Rough figures, taken from calculations and perturbed at random.

With exchange and correlation described by approximate HSE06, the charge-state transition level (2+/+) under the CBM for the Ga–O complex (Ga_Al–O_i) in α-aluminum(III) oxide (R-3c) (remark: the host may rearrange around Ga_Al–O_i(+2)) is about 7.92 eV.
When Be on Si's site next to P on C's site in 4H-SiC (P63mc) is treated with approximate HSE06, the charge-state transition level (0/-) under the CBM is 2.67 eV.
We report the approximate HSE06 charge-state transition level (+/0) under the CBM for the B–vacancy complex (B_Ge–V_Ge) in zincblende Si0.5Ge0.5 (F-43m, an ordered alloy) (remark: B_Ge–v_Ge(+1) can rearrange into a lower defect; B_Ge–v_Ge(0) can rearrange into a lower defect; at or just beyond a band edge in HSE06) as about 1.2 eV.
At the approximate HSE06 level, the charge-state transition level (-/2-) under the CBM for Lu on Hf's site next to Ti on Hf's site in monoclinic HfO2 (P21/c) is 1.28 eV.
Note on N on O's site next to Sc on Hf's site in HfZrO4 (Pc, an ordered alloy): charge-state transition level (+/0) under the CBM with approximate HSE06 is 3.83 eV.
The approximate HSE06 result for the charge-state transition level (2-/3-) under the CBM of the N–vacancy complex (N_Se–V_Zn) in zincblende zinc monoselenide (remark: N_Se–v_Zn can rearrange into a lower defect) is about -0.10 eV.
Approximate HSE06 charge-state transition level (0/-) under the CBM for the Zn–H complex (Zn_Si–H_i) in diamond cubic elemental silicon (Fd-3m): 0.6 eV.
As for Hf on Zr's site next to Nb on Zr's site in monoclinic ZrO2 (P21/c), the charge-state transition level (+/0) under the CBM with approximate HSE06 comes out at about 1.5 eV.
Within the approximate HSE06 approximation, the charge-state transition level (2-/3-) under the CBM for the Sc–vacancy complex (Sc_Al–V_N) in 2H-aluminium nitride (remark: at or just beyond a band edge in HSE06) takes the value about -0.3 eV.
Next is the Mg–vacancy complex (Mg_Hf–V_O) in ferroelectric orthorhombic hafnium(IV) oxide (remark: the host may rearrange around Mg_Hf–v_O(+2)), where approximate HSE06 puts the charge-state transition level (2+/0) under the CBM at 4.65 eV.
